# Neural-network predictions for possibly hypothetical materials (not first-principles results)

| crystal | symmetry | theory | interband imaginary permittivity ε″ at 2 eV |
|---|---|---|---|
| ScGa2Si2 | I4/mmm | ML-DFT (r2SCAN) | 29.0 |
| Ag₈Te₇Ir₇RhAu | P4mm | ML-DFT (r2SCAN) | 18.3 |
| CaCu₄P₃ | P4/mmm | ML-DFT (r2SCAN) | 6.9 |
| Y3ZnNi2Sn9Pt | R3m | ML-DFT (r2SCAN) | 25.6 |
| Ba₂SrZn₆Ga | R3̄m | ML-DFT (r2SCAN) | 15.3 |
| TaZr₂Pd₉ | P4/mmm | ML-DFT (r2SCAN) | 36.4 |
| Pr2U3Sn15Pd10 | P6/mmm | ML-DFT (r2SCAN) | 22.4 |
| NbVAsPt | P31m | ML-DFT (r2SCAN) | 25.2 |
| GaSc₂O₂ | I4/mmm | ML-DFT (r2SCAN) | 6.06 |
| Li4CoH5 | I4/mmm | ML-DFT (r2SCAN) | 2.25 |
| W₃Co₂Fe | P4/mmm | ML-DFT (r2SCAN) | 27.8 |
| Ba₃Cu₄Zn₂ | C2/m | ML-DFT (r2SCAN) | 10.4 |
| YbNiSn | F4̄3m | ML-DFT (r2SCAN) | 13.1 |
| ordered Zr₀.₂₅Hf₀.₇₅Pt₃ | P4/mmm | ML-DFT (r2SCAN) | 36.2 |
| Dy3SiBi | Cmmm | ML-DFT (r2SCAN) | 15.4 |
| La2Fe3P5O21 | P-1 | ML-r2SCAN+U | 0.472 |